Estimated by a model fitted to DFT

With ML-predicted r²SCAN+rVV10, we obtain for Er(0001) on top of Ba2OTe(001) (remark: this method failed a lab check: work of separation) a work of separation of 0.7 J/m².
With ML-predicted r²SCAN+rVV10, we obtain for SrTiO3(100) on top of ZnSiN2(010) a work of separation of 1.3 J/m².
With ML-predicted r²SCAN+rVV10, we obtain for P213 CoSi(100) on Pm-3m LuMg(111) a work of separation of 3.1 J/m².
With ML-predicted r²SCAN+rVV10, we obtain for NiAl(110) on top of NaCl(110) (remark: this method failed a lab check: work of separation) a work of separation of 0.4 J/m².
Calculations on I-42m Cu2CdSiTe4(001) on I-42d ZnSnSb2(100) with ML-predicted r²SCAN+rVV10 yield a work of separation of 0.6 J/m².
Calculations on Ca(111) in contact with Ti-terminated Ti2AlN(0001) with ML-predicted r²SCAN+rVV10 (remark: this method has passed no lab check, and failed one on pairs that react) yield a work of separation of 2.4 J/m².
With ML-predicted r²SCAN+rVV10, we obtain for In(101) on top of B13C2(01-12) a work of separation of 2.2 J/m².
Calculations on MgAg(100) on top of Au(100) with ML-predicted r²SCAN+rVV10 yield a work of separation of 2.8 J/m².